Values estimated by a neural network (not first-principles results).

Task: estimate the ML-DFT (r2SCAN) result for the crystalline Ta3Zr–HfO2 interface, with 4.5 interfacial O atoms per nm² (remark: a learned potential made the glass; this method failed a lab check).
Answer: eWF 3.74 eV

Q: What does ML-DFT (r2SCAN) give for tetragonal BeSm2O4 (I4/m, No. 87)?
A: The hole mass is 2.10 mₑ.